Surrogate-model predictions

monoclinic HfO2, Mn_i defect with a single W atom replacing Hf as its nearest neighbour by ML-HSE06 => pair binding energy (W_Hf(+1) + Mn_i(+1) → W_Hf–Mn_i(+2)) 0.38 eV
bixbyite In2O3, Cd replacing an In atom next to a Zr_In substitution by estimated HSE06 => neutral-state association energy 2.42 eV
alpha-Al2O3, lanthanum atom occupying an aluminum site paired with lithium replacing an aluminum atom by ML-estimated HSE06 => stabilization energy of the pair in La_Al(0) + Li_Al(0) → La_Al–Li_Al(0) 1.46 eV
zinc-blende InP (F-43m), Cl_i defect next to a single B atom replacing In by ML-HSE06 => pair binding energy (B_In(0) + Cl_i(-1) → B_In–Cl_i(-1)) 0.36 eV
2H-WSe2 (P63/mmc), Sc on the W site beside O on the Se site by ML-HSE06 => charge-conserving binding energy for O_Se(0) + Sc_W(-1) → O_Se–Sc_W(-1) 0.69 eV
wurtzite GaN, Na interstitial beside a Mn_Ga substitution by ML-predicted HSE06 => charge-neutral pair binding energy 2.27 eV
Ge-I, 1NN complex of a single P atom replacing Ge with the Li interstitial by ML-predicted HSE06 => binding energy of the pair in charge state 0 0.02 eV
4H-SiC, Si replacing a C atom paired with a Na atom at an interstitial site by surrogate HSE06 => binding energy (positive if they attract) (Si_C(0) + Na_i(+1) → Si_C–Na_i(+1)) 0.27 eV
SiGe, ordered as zinc blende (the real alloy is random), K atom occupying a Ge site paired with a Sc atom occupying a Ge site by ML-predicted HSE06 => binding energy (positive if they attract) (Fermi level at the conduction band's bottom) -0.29 eV
wurtzite AlN, first-neighbour pair formed by Na substituting for Al and I on the N sublattice by estimated HSE06 => charge-conserving binding energy for I_N(+2) + Na_Al(0) → I_N–Na_Al(+2) 1.7 eV
cubic GaAs, nearest-neighbour configuration of a single Mn interstitial and a single O atom replacing As by estimated HSE06 => binding energy evaluated at the conduction band's bottom 0.87 eV
fluorite CeO2, Ca on Ce's site next to N on O's site by surrogate HSE06 => stabilization energy of the pair in Ca_Ce(-2) + N_O(+2) → Ca_Ce–N_O(0) 1.11 eV
HfSiO4 (I41/amd), Si at a site normally held by Hf adjacent to Cl substituting for O by ML-HSE06 => binding energy for Cl_O(+1) + Si_Hf(+2) → Cl_O–Si_Hf(+3) 0.66 eV
diamond cubic Si (Fd-3m), Zn on Si's site next to interstitial vanadium (V, which isn't a vacancy) by ML-predicted HSE06 hybrid DFT => complex binding energy (neutral defects, > 0 is attractive) 2.62 eV
low quartz (SiO2), Ag on Si's site next to interstitial C by ML-HSE06 => binding energy (attraction positive) for Ag_Si(-1) + C_i(+1) → Ag_Si–C_i(0) 4.3 eV
monoclinic Ga2O3, nearest-neighbour pair of an interstitial Cl atom and Hf substituting for Ga by ML-HSE06 => binding energy (positive if they attract) (Hf_Ga(+1) + Cl_i(+1) → Hf_Ga–Cl_i(+2)) -0.22 eV
In0.5Ga0.5As, with In and Ga in alternate (001) planes (the real alloy is mostly random), complex of calcium on the gallium site and a copper atom occupying an indium site by ML-estimated HSE06 => stabilization energy of the pair in Ca_Ga(-1) + Cu_In(0) → Ca_Ga–Cu_In(-1) 0.28 eV
anatase (TiO2), vacant Ti site and the Ti-on-O substitution side by side by surrogate HSE06 => fixed-charge binding energy for Ti_O(+4) + v_Ti(-4) → Ti_O–v_Ti(0) 3.88 eV
alpha-quartz GeO2 (P3121), F_O-Sn_Ge complex by ML-estimated HSE06 => neutral binding energy 0.88 eV
Si2N2O (Cmc21), F substituting for O next to a Na_Si substitution by ML-HSE06 => pair binding energy at total charge -4 -0.42 eV
bulk hexagonal BN, complex of Lu in place of one B atom and Mn in place of one B atom by estimated HSE06 => energy lowering upon pairing, Lu_B(0) + Mn_B(+1) → Lu_B–Mn_B(+1) 0.95 eV
InGaZnO4 (P2/m), nearest-neighbor pair of an oxygen interstitial and a Mg_Zn substitution, an ordered alloy by ML-predicted HSE06 => fixed-charge binding energy (q = -2) 0.35 eV
hexagonal La2O3, Nb on La's site next to interstitial Cu by estimated HSE06 => binding energy of the neutral pair 0.87 eV
zinc-blende GaP, carbon in place of one phosphorus atom paired with an extra, interstitial carbon atom by ML-HSE06 => charge-neutral pair binding energy 2.35 eV
fluorite CaF2, Ba_Ca-N_F complex by ML-estimated HSE06 => binding energy (positive if they attract) (Ba_Ca(0) + N_F(0) → Ba_Ca–N_F(0)) 0.45 eV
wurtzite ZnO (P63mc), C_O-Ca_Zn pair by surrogate HSE06 => binding energy in the neutral charge state -0.28 eV
cubic diamond (C), one N atom in place of a host C atom as a nearest neighbour of interstitial Li by surrogate HSE06 => reaction energy gain for N_C(+1) + Li_i(+1) → N_C–Li_i(+2) -0.99 eV
2H-WS2 (P63/mmc), complex of a single F atom replacing S and O occupying one S site at nearest-neighbour separation by estimated HSE06 => binding energy with pair and constituents neutral 0.33 eV
zinc-blende ZnSe (F-43m), chlorine substituting for selenium paired with magnesium replacing a zinc atom by ML-predicted HSE06 => binding energy (positive if they attract) (Cl_Se(+1) + Mg_Zn(0) → Cl_Se–Mg_Zn(+1)) 0.25 eV
monoclinic ZrO2 (P21/c), Mg at a site normally held by Zr paired with the Na_i defect at nearest-neighbour distance by ML-estimated HSE06 => fixed-charge binding energy for Mg_Zr(-2) + Na_i(+1) → Mg_Zr–Na_i(-1) 1.07 eV
ZrSiO4 (I41/amd), aluminum at a silicon site paired with indium in place of one silicon atom by estimated HSE06 => E_B (neutral) 0.52 eV